Estimates from a network trained on simulations (not calculations):

Within ML-DD-RSH-CAM, a substitutional arsenic impurity at the germanium site (AsGe) in Li₄GeO₄ [Cmcm, orthorhombic] (remark: further charges may be stable) is found to have a transition level above valence band (+1/0) of 6.0 eV. Within ML-DD-RSH-CAM, a substitutional magnesium impurity at the gallium site (MgGa) in Ga(IO₃)₃ [P6₃, hexagonal] (remark: further charges may be stable) is found to have a transition level above valence band (+1/0) of 1.4 eV. An interstitial cobalt atom (Coᵢ) in CdAs₂ [I4₁22, tetragonal] was studied in ML-r2SCAN+rVV10 with HSE06 band edges (remark: further charges may be stable), where its transition level above valence band (+1/0) equals 0.8 eV. Within ML-HSE06, a gold-site vacancy (VAu) in Sr₂AuP [R-3m, rhombohedral] (remark: further charges may be stable) is found to have a transition level above valence band (+1/0) of 1.1 eV. Within ML-r2SCAN+rVV10 with HSE06 band edges, a substitutional oxygen impurity at the chlorine site (OCl) in SrMg₄ICl₉ [R-3m, rhombohedral] (remark: further charges may be stable) is found to have a transition level above valence band (+1/0) of 0.9 eV. Within ML-r2SCAN with HSE06 band edges, a substitutional sulfur impurity at the nitrogen site (SN) in RbC₄N₅ [P2₁/c, monoclinic] (remark: further charges may be stable) is found to have a transition level above valence band (+1/0) of 2.8 eV. Ta on Cd's site in MgCd4GeSe6 [I-4] was studied in ML-HSE06 (remark: further charges may be stable), where its transition level above valence band (+1/0) equals 1.0 eV. Within ML-r2SCAN with HSE06 band edges, an arsenic-site vacancy (VAs) in Li₈As₂Te [Cc, monoclinic] (remark: further charges may be stable) is found to have a transition level above valence band (+1/0) of 1.9 eV. Within ML-r2SCAN with HSE06 band edges, a substitutional sulfur impurity at the rubidium site (SRb) in Rb₅Zr₂F₁₃ [C2/m, monoclinic] (remark: further charges may be stable) is found to have a transition level above valence band (+1/0) of 4.2 eV. Within ML-HSE06, a substitutional aluminum impurity at the zinc site (AlZn) in ZnGeN₂ [Pna2₁, orthorhombic] (remark: further charges may be stable) is found to have a transition level above valence band (+1/0) of 3.3 eV. Within ML-HSE06, a lithium-site vacancy (v_Li) in Li₂VS₂ [P-3m1, trigonal] (remark: further charges may be stable) is found to have a transition level above valence band (+1/0) of 0.1 eV. A substitutional fluorine impurity at the sulfur site (FS) in Ag₂MgHfS₄ [I-4, tetragonal] was studied in ML-r2SCAN with HSE06 band edges (remark: further charges may be stable), where its transition level above valence band (+1/0) equals 2.1 eV. Within ML-HSE06, a substitutional selenium impurity at the arsenic site (SeAs) in sperrylite (PtAs₂) (remark: further charges may be stable) is found to have a transition level above valence band (+1/0) of 0.6 eV. S on O's site in CaSiO3 [P21/c] was studied in ML-r2SCAN with HSE06 band edges (remark: further charges may be stable), where its transition level above valence band (+1/0) equals 1.4 eV. Within ML-HSE06, a substitutional cobalt impurity at the mercury site (CoHg) in HgSr₂O₃ [Immm, orthorhombic] (remark: further charges may be stable) is found to have a transition level above valence band (+1/0) of 0.9 eV. Within ML-r2SCAN+rVV10 with HSE06 band edges, Pt on As's site in SbAsO3 [P21/c] (remark: further charges may be stable) is found to have a transition level above valence band (+1/0) of 1.2 eV.